Estimated by a model fitted to DFT

ML-estimated HSE06 run on ZnTe (F-43m), interstitial sulfur diffusion, zinc-blende, charge 0 finished: migration barrier = 0.67 eV